# Learned estimates of DFT results

Al2O3-ZrO2-HfO2-SiO2 glass (31.6 mol% Al2O3, 17.1 mol% HfO2 and 7.9 mol% SiO2, balance ZrO2) by ML-r2SCAN+rVV10 (remark: a learned potential made the glass) => Young modulus 142 GPa
RaSbO3 [Fm-3m], (110) surface by ML-DFT-r2SCAN => surface energy per unit area 0.43 J/m^2
monoclinic Hf3 O8 Sn1 [P2, No. 3], tantalum atom occupying a hafnium lattice site (TaHf) by ML-DFT-HSE06 (remark: further charges may be stable) => E(+1/0) - E_VBM 4.69 eV
HfNbInNiIr [P-62m] by ML-DFT-r2SCAN => bulk modulus 181 GPa
orthorhombic Cd1 Lu2 O4 [Ibca, No. 73], temperature: 300 by ML-DFT-r2SCAN => direction-averaged phonon thermal conductivity of the isotopically pure crystal at room temperature from the Boltzmann transport equation with r2SCAN 8.7 W/m·K
tetragonal Fe1 Pt2 Si1 [I4/mmm, No. 139] by ML-DFT-PBEsol => ρ(300 K) 18.0 μΩ·cm
amorphous ZrO2 covered by Tc3Bi by ML-DFT-r2SCAN (remark: a learned potential made the glass; this method failed a lab check) => WF_eff 4.33 eV
orthorhombic Fe3 O8 Re1 [P2_12_12_1, No. 19] by ML-DFT-r2SCAN => high-frequency dielectric constant 5.98